- orthorhombic Ti3Cr2O8 (space group C2221, #20): ML-r2SCAN+U hole effective mass m_h* 6.5 m_e